| compound | symmetry | system | theory | result |
|---|---|---|---|---|
| GaGeAs (010) | Imm2 | - | an ML model of the study of adsorption in HSE06+D4 (starting from r2SCAN's structures) | E_ads(S) from HSE06+D4 -0.17 eV |
| barium telluride (BaTe) | Pnma | (100) face | ML-r2SCAN | ΔE_OH* (r2SCAN) 0.33 eV |
| mercury (Hg) | Fm-3m | (111) face | ML-RPBE | adsorption energy of atomic hydrogen at the GGA-RPBE level 0.81 eV |
| Sc5Sb4Pd | Immm | (010) surface | ML-BEEF-vdW, on RPBE's structures | E_ads(O) from BEEF-vdW -1.23 eV |
| Sr2Mg4Ag3Zn | P-4m2 | (001) surface | an ML model of the study of adsorption in HSE06+D4 (starting from r2SCAN's structures) | E_ads(N) from HSE06+D4 -0.64 eV |
| ThCo2Ge2 (100) | P4/nmm | - | ML-RPBE | adsorption energy of atomic nitrogen at the GGA-RPBE level -1.03 eV |
| Pd7SnSb2 (118) | I4/mmm | - | ML-r2SCAN | ΔE_OOH* (r2SCAN) 3.70 eV |
| Sr3Ga2N4 (010) | C2/c | - | ML-r2SCAN | adsorption energy E_ads of O at the r2SCAN level 0.16 eV |
| YMg2N4 (130) | Cmcm | - | ML-r2SCAN | ΔE_OH* (r2SCAN) -1.05 eV |
| GaAlSb2 (111) | P-4m2 | - | ML-RPBE | adsorption energy of atomic nitrogen at the GGA-RPBE level 0.70 eV |
| Sr3SnO4 (100) | Cmc2_1 | - | an ML model of the study of adsorption in HSE06 (starting from r2SCAN's structures) | E_ads of OH (HSE06) 0.56 eV |
| Ga2SbP (001) | P-4m2 | - | ML-r2SCAN | ΔE_OOH* (r2SCAN) 3.30 eV |
| Ta5Mo4Fe | P4/mmm | (001) surface | ML-RPBE | adsorption energy of atomic hydrogen at the GGA-RPBE level -0.64 eV |
| LiAlP2Se6 (001) | C2 | - | an ML model of the study of adsorption in HSE06 (starting from r2SCAN+rVV10's structures) | E_ads of CO (HSE06) -0.08 eV |
| TiFe3Rh2 | P63/mmc | (0001) surface | ML-RPBE | adsorption energy of atomic oxygen at the GGA-RPBE level -0.94 eV |
| Rb4PdSO3 (-113) | P-1 | - | ML-r2SCAN | adsorption energy E_ads of O at the r2SCAN level 1.40 eV |
| SrRuTaO6 (11-22) | P312 | - | ML-r2SCAN | adsorption energy E_ads of H at the r2SCAN level -1.33 eV |
| MnNb2Sb (010) | Cmcm | - | ML-RPBE | adsorption energy of atomic hydrogen at the GGA-RPBE level -0.03 eV |
| Sc4AsSe3 (01-18) | R-3m | - | an ML model of the study of adsorption in HSE06+D4 (starting from r2SCAN's structures) | E_ads(H) from HSE06+D4 0.05 eV |
| Co8MnS8 | Pmm2 | (114) surface | ML-RPBE | adsorption energy of atomic nitrogen at the GGA-RPBE level 0.90 eV |
| Sc12Cu5Sn | Immm | (011) surface | ML-BEEF-vdW, on RPBE's structures | E_ads(Cl) from BEEF-vdW -3.06 eV |
| Rb8SiHg4Ge3Se16 | P-1 | (114) surface | an ML model of the study of adsorption in HSE06+D4 (starting from r2SCAN+rVV10's structures) | E_ads(S) from HSE06+D4 0.19 eV |
| SrZr2Nb2Si9Se3 (010) | Cmmm | - | ML-r2SCAN | adsorption energy E_ads of H at the r2SCAN level 0.60 eV |
| Cs6CdS4 (21-30) | P6_3mc | - | an ML model of the study of adsorption in HSE06+D4 (starting from r2SCAN's structures) | adsorption energy E_ads of OH calculated using HSE06 with the D4 dispersion correction 0.40 eV |